Surrogate-model predictions

1. tetragonal rutile SnO2, Be on the Sn site complexed with an O-site vacancy: ML-estimated HSE binding energy (positive if they attract) (Be_Sn(0) + v_O(+2) → Be_Sn–v_O(+2)) 1.59 eV
2. ordered Hf0.5Zr0.5O2 [#7], Ga on the Hf site complexed with H in an interstitial position, chemically ordered alloy: surrogate HSE (remark: shallow levels aren't counted) transition level below conduction band (+1/0) 5.03 eV
3. zinc-blende SiGe [F-43m], C on Si's site next to interstitial Cu, an ordered alloy: ML-predicted HSE (remark: shallow levels aren't counted) transition level above valence band (+1/0) 0.83 eV
4. InGaZnO4 [#10], S on the O site complexed with H in an interstitial position, chemically ordered alloy: ML-estimated HSE binding energy (positive if they attract) (S_O(+2) + H_i(+1) → S_O–H_i(+3)) -0.46 eV
5. cubic GaAs, antisite Ga on the As sublattice complexed with Sb on the Ga site: ML-HSE (remark: shallow levels aren't counted) transition level above valence band (+1/0) 0.12 eV
6. alpha-Al2O3 [#167], Sn on the Al site complexed with H in an interstitial position: ML-HSE binding energy (positive if they attract) (Sn_Al(-1) + H_i(-1) → Sn_Al–H_i(-2)) 0.3 eV
7. w-AlN, Mn in an interstitial position complexed with vanadium in an interstitial position: ML-estimated HSE (remark: shallow levels aren't counted) transition level above valence band (+1/0) 4.16 eV
8. rock-salt MgO, Fe in an interstitial position complexed with vanadium in an interstitial position: ML-predicted HSE (remark: shallow levels aren't counted) transition level above valence band (+3/+2) 3.47 eV
9. 4H-SiC [#186], P on the Si site complexed with Sn on the C site: estimated HSE binding energy (positive if they attract) (between neutral defects) 0.54 eV
10. monoclinic HfO2 [P21/c], Li on Hf's site next to interstitial O: ML-estimated HSE (remark: shallow levels aren't counted) transition level above valence band (+1/0) 1.1 eV
11. diamond-cubic C, diffusion of C-site As via C vacancies, 1- charge state: estimated r²SCAN migration barrier 8.43 eV
12. diamond cubic Si [Fd-3m], Pd on Si's site next to Se on Si's site: estimated HSE binding energy (positive if they attract) (Pd_Si(0) + Se_Si(+2) → Pd_Si–Se_Si(+2)) 1.06 eV